Properties predicted by machine learning for known or invented materials (not simulated directly)

Task: estimate the ML-r2SCAN meta-GGA result for YPd4Se2 [P42/mnm].
Answer: mean linear thermal expansion at 300 K 14.2 ppm/K

Task: estimate the ML-r2SCAN+rVV10, quasi-harmonic to first order result for ScSCl [P21/c].
Answer: mean linear thermal expansion at 300 K by r2SCAN 14.6 10⁻⁶/K